crystal & space group & theory & result \\
\hline
tetragonal Ru8Sn5Nb7Ti3Ta5 & I-4m2, tetragonal & ML-r2SCAN meta-GGA & formation energy -0.44 eV per atom \\
trigonal PtCd2Sr3O9 & P-3m1, trigonal & ML-HSE06 hybrid DFT & predicted E_gap 0.00 eV \\